{"compound": "KLaTe₂(101̄1) deposited on InP(110), fit 2", "method": "ML-r2SCAN+rVV10", "remark": "this method failed a lab check", "work of separation (WoS) [J/m²]": 0.42}
{"compound": "orthorhombic perovskite lanthanum orthochromite", "method": "ML-r2SCAN+rVV10", "rigidity modulus [GPa]": 99}
{"compound": "Mo2 Ni1 O7(101) surface", "space_group": "P2₁", "method": "ML-DFT (r2SCAN)", "surface energy σ [J/m²]": 0.31}
{"compound": "junction between In₀.₁₈₇₅Al₀.₈₁₂₅N and In₀.₂₅Al₀.₃₇₅Ga₀.₃₇₅N, strained to Al₀.₃₁₂₅Ga₀.₆₈₇₅N (0001)", "method": "ML-HSE06 with spin–orbit coupling", "remark": "this method failed a lab check", "CBM of In₀.₂₅Al₀.₃₇₅Ga₀.₃₇₅N relative to In₀.₁₈₇₅Al₀.₈₁₂₅N [eV]": -0.58}